A fitted model's guesses for known or invented materials (not first-principles results):

C2/c Lu2SiO5(11-1) on P63/mmc GaS(0001) by ML-r2SCAN+rVV10 => interface dipole 0.3 eV
CaSe (100)/CuGaSe2 (101) interface by ML-r2SCAN+rVV10 => interface dipole -1.0 eV
Te (10-10)/LaOF (100) interface, coincidence cell 3 by ML-r2SCAN+rVV10 => interface dipole 0.8 eV
Ag4SiO4 (110)/Sr2Nb2O7 (010) interface by ML-r2SCAN+rVV10 => interface dipole -0.1 eV
Cs2S (001)/BaSnO3 (100) interface by ML-r2SCAN+rVV10 => interface dipole -1.8 eV
Ca3PN (100)/Ca2Ge (100) interface by ML-r2SCAN+rVV10 => interface dipole 0.0 eV
Fd-3m TiW(100) [bcc (100)] on P63/mmc MoS2(0001) by ML-r2SCAN+rVV10 => interface dipole -1.1 eV
Cmce BaSiN2(010) on Pa-3 MgSe2(110), fit 2 by ML-r2SCAN+rVV10 => interface dipole -2.3 eV